Formula & Symmetry & Case & Functional & Remark & Result \\
\hline
Ag2GaAlTe4 & I-4 & temperature: 300 & ML-r2SCAN+rVV10 & - & average LTC at 300 K excluding isotope scattering, from r2SCAN Boltzmann transport calculations 1.55 W/(m·K) \\
PtGa$_{2}$/O-terminated diamond (111) interface & - & - & ML-r2SCAN & - & specific interfacial energy -3.34 J/m^2 \\
cubic CuCl (110)/C15 YNi$_{2}$ (110) stack & - & - & ML-r2SCAN+rVV10 & this method failed a lab check & work per unit area to separate the interface into two free surfaces 2.32 J/m^2 \\
barium calcium oxide (Ba$_{2}$CaO$_{3}$) & Pna2$_{1}$ & (111) surface & ML-r2SCAN & - & surface energy per unit area 0.63 J/m^2 \\
hafnium monofluoride (HfF) & R$\bar{3}$m & - & ML-r2SCAN & - & formation energy from the elements -2.42 eV atom⁻¹ \\
Mg2CaSe3 & P-3m1 & at 300 K & ML-r2SCAN+rVV10 & - & lattice thermal conductivity without isotope scattering 5.4 W/(m·K) \\
Pd2GeSb & P21/c & (102) surface & ML-r2SCAN & - & work function φ 4.66 eV \\
Zn2GaAlS4 & I-4 & - & ML-r2SCAN & - & high-frequency dielectric constant 5.82 \\
Nb$_{4}$GeS$_{5}$ & C2/m & - & ML-r2SCAN & - & Drude plasma frequency 2.56 eV \\
orthorhombic Sb$_{2}$S$_{3}$ (100)/orthorhombic SrCO$_{3}$ (001) stack & - & - & ML-r2SCAN+rVV10 & this method failed a lab check & work per unit area to separate the interface into two free surfaces 0.30 J/m^2 \\
intermetallic YMg$_{6}$Pd$_{4}$ & P$\bar{6}$m2 & - & ML-r2SCAN & - & shear modulus 21.5 GPa \\
H$_{14}$C$_{9}$N$_{2}$O$_{5}$(10$\bar{1}$) surface & P$\bar{1}$ & - & ML-r2SCAN+rVV10 & - & surface energy per unit area 0.19 J/m^2 \\
monoclinic As$_{2}$Te$_{3}$ (001) grown on cubic GaP (110) & - & - & ML-r2SCAN+rVV10 with HSE06 band edges & - & valence band lineup (film measured from the substrate) 0.46 eV \\
Ru3SeS5 & Pmn21 & S vacancy & ML-HSE06 & further charges may be stable & (0/-) level relative to the valence band maximum 1.00 eV \\
intermetallic ScZr$_{2}$Ga$_{6}$ & Cmmm & - & ML-r2SCAN & - & bulk modulus B 103 GPa \\
Y$_{2}$Mn$_{3}$GaAg$_{3}$Ir & P$\bar{4}$m2 & - & ML-r2SCAN & - & Drude plasma frequency 2.81 eV \\
Ag$_{6}$GeIr$_{14}$Pd$_{8}$ & Cmmm & - & ML-r2SCAN & - & shear modulus 83 GPa \\
intermetallic Y$_{5}$Cu & Cmmm & - & ML-r2SCAN & - & formation energy from the elements 0.02 eV atom⁻¹ \\
NASICON-type NaHf$_{2}$(AsO$_{4}$)$_{3}$ & - & C-on-As substitution & ML-HSE06 & further charges may be stable & (0/-) level relative to the valence band maximum 1.45 eV \\
intermetallic Y$_{2}$Ni$_{9}$In(131) surface & Cmmm & - & ML-r2SCAN & - & surface energy per unit area 1.88 J/m^2 \\
cubic Rb$_{2}$TeCl$_{6}$ (111) grown on orthorhombic Ca$_{2}$SnO$_{4}$ (101) & - & - & ML-r2SCAN+rVV10 with HSE06 band edges & - & valence band lineup (film measured from the substrate) -0.31 eV \\
potassium indium tantalum chloride (KInTaCl$_{6}$) & P$\bar{3}$1c & - & ML-HSE06 & - & estimated E$_{g}$ 1.53 eV \\
amorphous Hf$_{0.81}$Al$_{0.19}$O$_{x}$N$_{y}$ (N/(N+O) = 0.05) & - & - & ML-r2SCAN+rVV10 & a learned potential made the glass & per-atom formation energy -3.54 eV atom⁻¹ \\
Rb2Hf3Zr3N8 & P-1 & - & ML-r2SCAN & - & electrical resistivity at 300 K 39.7 μΩ·cm \\
La$_{4}$AlSbN & Cmcm & - & ML-r2SCAN+rVV10 & - & bulk modulus B 61 GPa \\
amorphous S24Si8Ga7Se61 & - & - & ML-r2SCAN+D3 & a learned potential made the glass & ΔE$_{form}$ -0.16 eV atom⁻¹ \\
lanthanum palladium germanide (LaPd$_{2}$Ge$_{2}$) & I4/mmm & - & ML-r2SCAN & - & Drude plasma frequency 5.15 eV \\
intermetallic Ti$_{4}$NbIn$_{5}$ & P4/mmm & - & ML-r2SCAN & - & shear modulus 62 GPa \\
Zr2NiAu & P21/m & - & ML-r2SCAN & - & shear modulus 41.6 GPa \\
intermetallic MnPd$_{6}$In$_{5}$ & Cmmm & - & ML-r2SCAN & - & shear modulus 35.4 GPa \\
V$_{3}$Sb/ZnSe (110) interface & - & - & ML-r2SCAN & - & specific interfacial energy 1.05 J/m^2 \\
Ba2CaB18 & P4/mmm & (111) surface & an ML model of the study of adsorption in HSE06+D4 (starting from r2SCAN's structures) & - & adsorption energy of sulfur from HSE06 with the D4 dispersion correction -2.19 eV \\